Q: What does ML-r2SCAN meta-GGA give for Rh<sub>2</sub>Pd<sub>3</sub>Cu [P3m1]?
A: The bare plasma frequency ω<sub>pl</sub> is 5.73 eV.